ML-r2SCAN+U gives CsCrAs2O7 (space group P21/c) a m$_{h}$* of 13 m_0.
ML-r2SCAN gives B$_{2}$CaO$_{8}$SrY$_{2}$ (space group P2$_{1}$) a low-frequency dielectric constant of 14.
ML-r2SCAN with HSE06 band edges gives an antimony dopant on a sulfur site in P$_{2}$S$_{6}$Zn (space group C2/c) (remark: further charges may be stable) an E(0/-) - E$_{VBM}$ of 1.7 eV.
ML-TASK gives Ba$_{3}$O$_{30}$Ra$_{3}$Ti$_{2}$V$_{8}$ (space group C2) a predicted energy gap of 3.5 eV.
ML-r2SCAN+U gives Mn$_{2}$O$_{4}$Zn (space group I4$_{1}$/a) (remark: without LO-TO splitting) a highest optical phonon frequency at Γ of 644 cm^-1.
ML-r2SCAN predicts that AlSe$_{8}$Te$_{4}$ (space group F$\bar{4}$3m) (remark: without LO-TO splitting) has a highest optical phonon frequency at Γ of 293 cm^-1.
ML-HSE06 gives the potassium self-interstitial in KNb$_{3}$O$_{8}$ (space group Cmcm) (remark: further charges may be stable) an E(+/0) - E$_{VBM}$ of 4.0 eV.
ML-r2SCAN+rVV10 predicts that Ca$_{3}$GeS$_{2}$Se$_{2}$ (space group Pmn2$_{1}$) (at 300 K) has a monoisotopic lattice thermal conductivity of 2.9 W/m-K.
ML-r2SCAN on a learned potential's paths gives holmium diffusion via vacancies in M'-HoO$_{4}$Ta (ion charge: 3, path: the easiest) a migration energy of 2.7 eV.
ML-r2SCAN+rVV10 with HSE06 band edges gives GaP (110) [F$\bar{4}$3m] covered by Ca$_{3}$WO$_{6}$ (010) [P2$_{1}$/c] a ΔE$_{v}$ (Ca$_{3}$WO$_{6}$ relative to GaP) of -3.1 eV.
ML-r2SCAN predicts that Mn3BeCd4Te8 (space group C2/c) has a ΔH$_{f}$ of -0.5 eV atom⁻¹.
ML-HSE06 predicts that Cl$_{8}$LiNa$_{7}$ (space group Fm$\bar{3}$m) has a predicted energy gap of 6.8 eV.